compound & space group & system & method & remark & result \\
\hline
rhombohedral Zr$_3$Ag$_2$Br$_6$F$_4$ & R$\bar{3}$m & - & ML-r²SCAN+rVV10 & - & hole mass 2.0 m_e \\
monoclinic SmCuSn & P2/m & - & ML-DFT-r2SCAN & - & bulk modulus 78 GPa \\
tetragonal NbNi$_8$ & I4/mmm & (101)-oriented surface & ML-DFT-PBEsol & - & surface energy 2.7 J/m² \\
PbTiO3/LaGa0.75In0.25O3 on SrZrO3(001) & - & - & an ML model of a dielectric-dependent hybrid + SOC & this method failed a lab check & electron barrier from the first layer into the second 1.7 eV \\
orthorhombic NaAl(CN$_2$)$_2$ & Pbcn & - & ML-DFT-r2SCAN & - & hole mass 1.8 m_e \\
Sr24ScZn2Cu4Pt2 & P2/m & - & ML-DFT-r2SCAN & - & plasma frequency 1.7 eV \\
film of gadolinium disilicide on 6H-SiC(0001) & - & - & ML-DFT-r2SCAN & - & interface energy 1.5 J/m² \\
monoclinic ordered SrCaAl$_{0.5}$Ga$_{0.5}$O$_6$ & C2/c & - & ML-r²SCAN+U & - & formation energy -2.2 eV per atom \\
trigonal TiS$_2$ (titanium disulfide) & P$\bar{3}$m1 & (10$\bar{1}$1)-oriented surface & ML-r²SCAN+D4 & - & work function 5.9 eV \\
monoclinic K$_3$DyO & Cm & (010)-oriented surface & ML-r²SCAN+rVV10 & - & surface energy 0.2 J/m² \\
hexagonal Bi$_2$Si$_3$O$_9$ & P6$_3$/m & phosphorus at the oxygen position & ML-r²SCAN with HSE06 band edges & further charges may be stable & transition level above valence band (+1/0) 2.2 eV \\
Ga$_{0.25}$Al$_{0.75}$P/Ga$_{0.875}$In$_{0.125}$P heterojunction on GaAs(110) & - & - & ML-HSE06 + SOC & this method failed a lab check & electron barrier from the first layer into the second 0.2 eV \\
rhombohedral LiNbH$_6$ & R$\bar{3}$ & (02$\bar{2}$1)-oriented surface & ML-r²SCAN+rVV10 & - & surface energy 0.4 J/m² \\
Mn2Pt2O7 & Fd-3m & - & ML-r²SCAN+U & - & bulk modulus 191 GPa \\
a-Y$_{0.7}$Hf$_{0.3}$O$_{1.41}$N$_{0.16}$/indium phosphide gate stack & - & - & ML-r²SCAN with hybrid band edges & a learned potential made the glass; this method failed a lab check & electron barrier 2.4 eV \\
monoclinic ordered Ga$_{0.25}$Al$_{0.75}$N & Cm & carbon at the nitrogen position & ML-DFT-HSE06 & further charges may be stable & transition level above valence band (+1/0) 0.6 eV \\
tetragonal lead titanate (100) grown on zinc germanium nitride (010) & - & - & ML-r²SCAN+rVV10 with HSE06 band edges & - & valence offset (film less substrate) -0.1 eV \\
magnesium(0001) in contact with lanthanum oxyorthosilicate (100) & - & - & ML-r²SCAN+rVV10 with HSE06 band edges & - & electron barrier 1.7 eV \\
Ba8Sr7MoO2(O2)15 & P1 & - & ML-DFT-r2SCAN & - & bulk modulus 67 GPa \\
monoclinic SrBiGaO$_5$ & C2/c & - & ML-DFT-r2SCAN & - & hole mass 3.2 m_e \\
Ta$_5$B$_6$(010)/AuSn(10$\bar{1}$0) interface, fit 2 & - & - & ML-r²SCAN+rVV10 & this method failed a lab check & work of separation 2.4 J/m² \\
rhombohedral AgNaF$_6$ & R$\bar{3}$ & (01$\bar{1}$2)-oriented surface, from the bulk band edges & ML-DFT-HSE06 & - & ionization potential 10.9 eV \\
iodine in platinum at 900 K & - & - & ML-DFT-r2SCAN & - & free energy of segregation to grain boundaries -1.0 eV \\
film of dinickel boride on silicon(001), with interfacial Zn & - & - & ML-r²SCAN with HSE06 band edges & this method failed a lab check & electron barrier 0.6 eV \\